Approximate values from a learned model for materials that may not exist (not simulated directly):

ML-r2SCAN+U run on orthorhombic CaAg2NiF6 (Pmmn) finished: magnetisation = 0.035 T